Predictions of a model fitted to DFT (not simulated directly).

K6TlTe4Br (P63mc); ML-HSE; electronic permittivity 4.22
Nb₆Ca₃O₁₁ (P3̄m1); ML-r²SCAN; electronic permittivity by r2SCAN 6.79
ThBaSb₂ (C2); ML-r2SCAN and r2SCAN+rVV10; electronic permittivity 14.7
Cs3AsO4 (P63); ML-HSE; electronic permittivity 2.63
Bi₂SeS₂ (Pm); ML-r2SCAN and r2SCAN+rVV10; electronic permittivity 12.5
Ba2Na2ZnO2Se2 (Cmce); ML-HSE; electronic permittivity 4.26
ZrHfRa₂O₆ (P2₁/m); ML-HSE; electronic permittivity 4.27
La₂PbS₄ (Cm); ML-HSE; electronic permittivity 7.08
Pb3Ta4O13 (P-1); ML-r²SCAN; electronic permittivity by r2SCAN 5.29
PaDyO₄ (I4₁/a); ML-r²SCAN; electronic permittivity 4.92
In₁₅BeAs₁₅Se (Cm); ML-r²SCAN; electronic permittivity by r2SCAN 12.1
NpSc₂Na₃S₆ (C2/m); ML-HSE; electronic permittivity 5.38